# Neural-network predictions for real and hypothetical materials (not simulated directly)

triclinic SrGa4O7 in P-1, 300 K by ML-r²SCAN -> κ-weighted median phonon speed 2.6 km s⁻¹
monoclinic YMgMn3GaS6 in P2/c, 300 K by ML-r2SCAN+rVV10 -> κ-weighted median phonon speed 2.4 km s⁻¹
tetragonal SrRb2Se2 in I41/amd, 300 K by ML-r2SCAN+rVV10 -> κ-weighted median phonon speed 1.5 km s⁻¹
orthorhombic BaSrMgAsP in Cmc21, 300 K by ML-r2SCAN+rVV10 -> κ-weighted median phonon speed 2.2 km s⁻¹
tetragonal AuLiIn2Te4 in I-4, 300 K by ML-r2SCAN+rVV10 -> κ-weighted median phonon speed 1.3 km s⁻¹
orthorhombic GeBO2(OH) in Cmc21, 300 K by ML-r²SCAN -> κ-weighted median phonon speed 2.9 km s⁻¹
tetragonal Ba3HfSe5 in P4/mbm, 300 K by ML-r²SCAN -> κ-weighted median phonon speed 1.7 km s⁻¹
Tb2Ni(SO4)2(TeO3)2 in P-1, at 300 K by ML-r²SCAN -> κ-weighted median phonon speed 2.3 km s⁻¹
orthorhombic Zn2Ge3O8 in Pmn21, 300 K by ML-r²SCAN -> κ-weighted median phonon speed 3.6 km s⁻¹
hexagonal PrV3Bi3BrO13 in P6222, 300 K by ML-r²SCAN -> κ-weighted median phonon speed 1.8 km s⁻¹
rhombohedral YBr3 in R-3, 300 K by ML-r2SCAN+rVV10 -> κ-weighted median phonon speed 1.3 km s⁻¹
hexagonal Sr3Ta6Si4O26 in P-62m, 300 K by ML-r²SCAN -> κ-weighted median phonon speed 2.2 km s⁻¹
triclinic CuMn2(AsO4)2 in P-1, 300 K by ML-r2SCAN+U -> κ-weighted median phonon speed 2.7 km s⁻¹
tetragonal HoTaO4 in I41/a, 300 K by ML-r²SCAN -> κ-weighted median phonon speed 2.6 km s⁻¹
tetragonal ordered Mg0.6Zn0.4As2 in P422, 300 K by ML-r2SCAN+rVV10 -> κ-weighted median phonon speed 2.2 km s⁻¹
cubic ScGa7As8 in F-43m, 300 K by ML-r²SCAN -> κ-weighted median phonon speed 2.3 km s⁻¹